| compound | symmetry | case | method | formation enthalpy [eV] |
|---|---|---|---|---|
| monoclinic Ge5I8 | P2/m | neutral germanium vacancy, under germanium-rich conditions | ML-r2SCAN+rVV10 | 0.5 |
| orthorhombic Mg2Ag5In | Pbam | neutral indium vacancy, under indium-rich conditions | ML-r2SCAN meta-GGA | 1.0 |
| InSiAsO6 | P-31c | neutral O vacancy, O-rich | ML-HSE06 hybrid DFT | 4.2 |
| tetragonal VNiRh4Ga2 | P4/mmm | neutral vanadium vacancy, under vanadium-rich conditions | ML-r2SCAN meta-GGA | 1.7 |
| monoclinic BaGa4O7 | C2/c | neutral gallium vacancy, under gallium-rich conditions | ML-r2SCAN meta-GGA | 8.8 |
| Y6Pd2Ru | Immm | neutral Y vacancy, Y-rich | ML-r2SCAN meta-GGA | 1.9 |
| Ca2CrMnO6 | P21/c | neutral O vacancy, O-rich | ML-r2SCAN meta-GGA | 2.7 |
| Ag2CdSnSe4 | Pc | neutral Sn vacancy, Sn-rich | ML-r2SCAN+rVV10 | 3.4 |
| Sr3Sc4Cr8S18 | Cmcm | neutral S vacancy, S-rich | ML-r2SCAN meta-GGA | 3.0 |
| orthorhombic Cu3Ag3Te20Ir2W5 | I222 | neutral tellurium vacancy, under tellurium-rich conditions | ML-r2SCAN+rVV10 | 1.9 |
| monoclinic CuPt8 | C2/m | neutral platinum vacancy, under platinum-rich conditions | ML-GGA-PBEsol | 0.8 |
| tetragonal RaNiF4 | I41/a | neutral nickel vacancy, under nickel-rich conditions | ML-r2SCAN meta-GGA | 5.2 |
| cubic titanium nickel stannide | F-43m | neutral nickel vacancy, under nickel-rich conditions | ML-r2SCAN meta-GGA | 2.2 |
| monoclinic Hf2TaC | C2 | neutral hafnium vacancy, under hafnium-rich conditions | ML-r2SCAN meta-GGA | 4.5 |
| rhombohedral Tl3HoSe3 | R-3 | neutral selenium vacancy, under selenium-rich conditions | ML-r2SCAN meta-GGA | 3.2 |
| rhombohedral LiAc2TaS6 | R-3 | neutral actinium vacancy, under actinium-rich conditions | ML-r2SCAN+rVV10 | 8.4 |